# Properties predicted by machine learning for real and hypothetical materials (not first-principles results)

When melt-quenched amorphous copper-carbon (65 at.% Cu and 35 at.% C, density 2.050 g/cm³) is calculated with ML-DFT (r2SCAN) (remark: a learned potential made the glass), the static dielectric constant is 14.
When glassy Ge22.3Si16.2O30.8N30.8 is calculated with ML-DFT (r2SCAN) (remark: a learned potential made the glass), the static dielectric constant is 8.
We ran ML-DFT (r2SCAN) on amorphous La26Ag11S63 (remark: a learned potential made the glass) and found that its static dielectric constant is 21.
We ran ML-DFT (r2SCAN) on amorphous As28S6Se66 (remark: a learned potential made the glass) and found that its static dielectric constant is 10.
When glassy Hf-Si-Ba-Ti-O (cation ratio Hf:Si:Ba:Ti = 42:34:16:8) is calculated with ML-DFT (r2SCAN) (remark: a learned potential made the glass), the static dielectric constant is 12.
When glassy Zr-La-O (cation ratio Zr:La = 63:37) is calculated with ML-DFT (r2SCAN) (remark: a learned potential made the glass), the static dielectric constant is 25.
We ran ML-DFT (r2SCAN) on glassy Si-La-Ca-O (cation ratio Si:La:Ca = 54:34:12) (remark: a learned potential made the glass) and found that its static dielectric constant is 12.
We ran ML-DFT (r2SCAN) on amorphous Si52Fe27Ca16Hf5 oxide (remark: a learned potential made the glass) and found that its static dielectric constant is 8.
We ran ML-DFT (r2SCAN) on glassy Al/Ta-doped TiO2 (9 cation % Al and 6 cation % Ta) (remark: a learned potential made the glass) and found that its static dielectric constant is 28.
We ran ML-DFT (r2SCAN) on glassy Zn-doped HfO2 (13 cation % Zn) (remark: a learned potential made the glass) and found that its static dielectric constant is 19.
When glassy Ga-Sn-In-Si-O (cation ratio Ga:Sn:In:Si = 30:27:22:21) is calculated with ML-DFT (r2SCAN) (remark: a learned potential made the glass), the static dielectric constant is 11.
When glassy Ba-doped HfO2 (13 cation % Ba) is calculated with ML-DFT (r2SCAN) (remark: a learned potential made the glass), the static dielectric constant is 18.
When glassy Al-Mg-B-O (cation ratio Al:Mg:B = 47:32:21) is calculated with ML-DFT (r2SCAN) (remark: a learned potential made the glass), the static dielectric constant is 8.
When glassy germanium-silicon-sulfur (17 at.% Ge, 61 at.% Si and 22 at.% S) is calculated with ML-DFT (r2SCAN) (remark: a learned potential made the glass), the static dielectric constant is 13.
When glassy Si32.7B4O46.8N16.4 is calculated with ML-DFT (r2SCAN) (remark: a learned potential made the glass), the static dielectric constant is 4.7.
When glassy niobium-germanium-antimony-selenium (47 at.% Nb, 8 at.% Ge, 11 at.% Sb and 34 at.% Se) is calculated with ML-DFT (r2SCAN) (remark: a learned potential made the glass), the static dielectric constant is 20.